Q: What does ML-r2SCAN give for amorphous Fe94Si6 oxide (remark: a learned potential made the glass)?
A: The low-frequency dielectric constant is 14.3.